Learned estimates of DFT results

ML-r2SCAN+rVV10 gives melt-quenched amorphous W0.96Zn0.04O2.92 (remark: a learned potential made the glass) a mass density ρ_m of 5.4 g cm⁻³.
ML-r2SCAN+rVV10 predicts that melt-quenched amorphous LaAlOxNy (La:Al = 57:43, O:N = 80:20) (remark: a learned potential made the glass) has a mass density ρ_m of 5.2 g cm⁻³.
ML-r2SCAN+rVV10 gives melt-quenched amorphous In0.74Ge0.19Zn0.07O1.56 (remark: a learned potential made the glass) a mass density ρ_m of 6.4 g cm⁻³.
ML-r2SCAN+rVV10 predicts that melt-quenched amorphous Ta0.68Ti0.16Si0.1Ge0.06O2.34 (remark: a learned potential made the glass) has a mass density ρ_m of 6.3 g cm⁻³.
ML-r2SCAN+rVV10 predicts that melt-quenched amorphous NbYAlOxNy (Nb:Y:Al = 54:40:6, O:N = 50:50) (remark: a learned potential made the glass) has a mass density ρ_m of 5.2 g cm⁻³.
ML-r2SCAN+rVV10 gives melt-quenched amorphous Ga0.04Ge0.16Se0.8 (remark: a learned potential made the glass) a mass density ρ_m of 4.2 g cm⁻³.
ML-r2SCAN+rVV10 predicts that melt-quenched amorphous Si0.96K0.04O1.94 (remark: a learned potential made the glass) has a mass density ρ_m of 2.2 g cm⁻³.
ML-r2SCAN+rVV10 gives melt-quenched amorphous Sn0.45Zn0.27Zr0.19Ga0.09O1.685 (remark: a learned potential made the glass) a mass density ρ_m of 6.1 g cm⁻³.
ML-r2SCAN+rVV10 gives amorphous Si90Mg10 oxynitride with 27% N (remark: a learned potential made the glass) a mass density ρ_m of 2.6 g cm⁻³.
ML-r2SCAN+rVV10 predicts that melt-quenched amorphous In0.49Sn0.42Ga0.09O1.71 (remark: a learned potential made the glass) has a mass density ρ_m of 6.7 g cm⁻³.
ML-r2SCAN+rVV10 gives melt-quenched amorphous Hf0.42La0.37Nb0.21O1.92 (remark: a learned potential made the glass) a mass density ρ_m of 7.1 g cm⁻³.
ML-r2SCAN+rVV10 predicts that amorphous Hf85Te15 oxide (remark: a learned potential made the glass) has a mass density ρ_m of 8.7 g cm⁻³.